Machine-learning estimates, not calculations

ML-r2SCAN+rVV10 gives niobium-germanium(111) covered by thulium(0001) a work of separation of 3.2 J m⁻².

ML-r2SCAN+rVV10 gives Pmmn RuB2(001) on I4/mcm Pt3Ge(101) a work of separation of 4.1 J m⁻².